Surrogate-model predictions for materials that may not exist.

* YNi2Au3 (Pm): ML-r2SCAN meta-GGA intraband plasma frequency 3.59 eV